# Estimates from a network trained on simulations for real and hypothetical materials (not calculations)

## hexagonal Ta₂HfC (space group P6₃/mmc)
ML-DFT-PBEsol results
bulk modulus: 203 GPa

## monoclinic lithium triborate(001) slab (space group P2₁)
ML-DFT-r2SCAN results
ionization potential: 7.56 eV

## non-crystalline Si–Te (14 at.% Si and 86 at.% Te)
ML-r2SCAN+D3 results
remark: a learned potential made the glass
predicted gap without tail states: 1.00 eV

## ML MoSi₂N₄ on a TiN(100) electrode
ML-r2SCAN+rVV10 results
unrelaxed work of separation: 0.53 J/m²

## film of a-Be₂La₂O₅ on 4H-SiC
ML-r2SCAN with hybrid band edges results
remark: a learned potential made the glass; this method failed a lab check
electron barrier: 0.77 eV

## monoclinic HgCdS₄ (space group P2₁/c), Hg-on-Cd antisite
ML-DFT-HSE06 results
remark: further charges may be stable
transition level above valence band (0/-1): 1.65 eV

## trigonal CaPtNpO₆ (space group P3̄1c), O vacancy defect, growth conditions most conducive to defect formation
ML-r2SCAN with HSE06 band edges results
remark: further charges may be stable
formation energy with Fermi level in mid gap: 2.07 eV

## interface between Pt₂Si and SiGe(110)
ML-DFT-r2SCAN results
interface energy: 0.56 J/m²

## orthorhombic Ta₃Zn₄Al₅ (space group Cmme)
ML-DFT-PBEsol results
shear modulus: 90 GPa

## rhombohedral Mn₂GaNiGe₄Rh (space group R3̄m)
ML-DFT-r2SCAN results
plasma frequency: 3.90 eV

## InGaP (In fraction 0.5)–GaP heterointerface, coherently strained to (001)-oriented AlP
ML-HSE06 + SOC results
remark: this method failed a lab check
hole barrier from the first layer into the second: 0.16 eV

## GdB3O6 (space group P-6c2)
ML-DFT-r2SCAN results
electronic permittivity by r2SCAN: 2.84

## ML PtTe₂ on an Y(101̄0) electrode
ML-r2SCAN+rVV10 results
unrelaxed work of separation: 2.87 J/m²

## triclinic BaSrGdNbO₆ (space group P1̄)
ML-DFT-r2SCAN results
predicted band gap: 3.49 eV

## R3̄m Bi₂Te₃(0001)/R3̄c LaAlO₃(011̄2) stack, fit 3
ML-r2SCAN+rVV10 with HSE06 band edges results
valence offset (film less substrate): 1.20 eV

## Ag14ZnSn (space group Amm2)
ML-DFT-r2SCAN results
shear modulus: 26.0 GPa

## rhombohedral Ba₄Hf₂Ta₂O₁₃ (space group R3̄m)
ML-DFT-HSE06 results
predicted band gap: 4.73 eV

## orthorhombic ZnCdTeS (space group I2₁2₁2₁)
ML-r2SCAN+rVV10 results
formation energy: -0.66 eV per atom

## tetragonal Al₄In₄Sb₆AsN (space group I4̄)
ML-r2SCAN and r2SCAN+rVV10 results
static dielectric constant: 15.7

## monoclinic K₂Na₂Pm₂Am₂Ta₂O₁₃ (space group P2₁)
ML-DFT-r2SCAN results
static dielectric constant: 16.5

## In₀.₃₇₅Ga₀.₆₂₅As₀.₄₃₇₅P₀.₅₆₂₅–In₀.₄₃₇₅Al₀.₁₈₇₅Ga₀.₃₇₅P heterointerface, coherently strained to (110)-oriented GaAs
ML-HSE06 + SOC results
remark: this method failed a lab check
electron barrier from the first layer into the second: 0.29 eV

## Pm-3m TiTc(110) on Fm-3m VN(100)
ML-r2SCAN+rVV10 results
remark: this method failed a lab check
work of separation: 3.51 J/m²

## non-crystalline Si-Al-Ta-O-N (cation ratio Si:Al:Ta = 59:26:15, N/(N+O) = 0.37)
ML-DFT-HSE06 results
remark: a learned potential made the glass
predicted gap with tail states: 3.63 eV

## amorphous H46W22Si32 at 2.020 g/cm³
ML-DFT-r2SCAN results
remark: a learned potential made the glass
static dielectric constant: 12.1